Machine-learning estimates for known or invented materials (not calculations):

Task: estimate the ML-r²SCAN with HSE06's shift result for amorphous Y49Hf47Al4 oxide (remark: a learned potential made the glass; this method failed a lab check).
Answer: estimated band gap energy by the Tauc method 5.50 eV